Rough figures, taken from calculations and perturbed at random

| compound | space group | case | theory | remark | result |
|---|---|---|---|---|---|
| hexagonal La2O3 | - | fluorine–oxygen complex (F_O–O_i) | approximate HSE06 | the host may rearrange around F_O–O_i(+2); the host may rearrange around F_O–O_i(+1) | trap depth Ec − Et (+/2+) 4.87 eV |
| ordered Hf0.5Zr0.5O2 | Pc, no. 7 | lanthanum–tungsten complex (La_Zr–W_Hf), atomically ordered alloy | approximate HSE06 | - | trap level Et − Ev (2-/-) 4.82 eV |
| SiC | P63mc | Pt migration by the interstitial mechanism, 4H, charge +2 | approximate HSE06 | - | migration energy for two-dimensional diffusion in the (0 0 1) plane 1.94 eV |
| low quartz (SiO2) | - | magnesium–copper complex (Mg_Si–Cu_i) | approximate HSE06 | Mg_Si–Cu_i can rearrange into a lower defect; the host may rearrange around Mg_Si(0) | complex binding energy (positive means attraction) for Mg_Si[0] + Cu_i[2+] → (Mg_Si-Cu_i)[2+] 2.03 eV |
| 2H-MoS2 | P6_3/mmc, no. 194 | phosphorus–vacancy complex (P_S–V_S) | approximate HSE06 | - | complex binding energy (positive means attraction) for P_S[-] + V_S[0] → (P_S-V_S)[-] 0.01 eV |
| MgO | - | scandium–scandium complex (Sc_Mg–Sc_Mg) | approximate HSE06 | - | trap depth Ec − Et (+/2+) 1.32 eV |
| β-Si3N4 | P63/m | Ge on Si's site next to interstitial O | approximate HSE06 | the host may rearrange around Ge_Si–O_i(-2) | trap level Et − Ev (2-/0) 2.33 eV |
| monoclinic ZrO2 | P2_1/c, no. 14 | magnesium–niobium complex (Mg_Zr–Nb_Zr) | approximate HSE06 | the host may rearrange around Mg_Zr–Nb_Zr(+2); the host may rearrange around Mg_Zr(+2) | complex binding energy (positive means attraction) for Fermi level at the host's own trapped hole's level -0.43 eV |